Learned estimates of DFT results for known or invented materials.

Crystal & Symmetry & Functional & Volume-normalised absorption cross-section of a small spherical particle in water over 400–700 nm [μm²/μm³] \\
\hline
Ca-Ir-Zn compound Ca₃Ir₆Zn₂ & Im3̄m, cubic & ML-DFT (r2SCAN) & 15.3 \\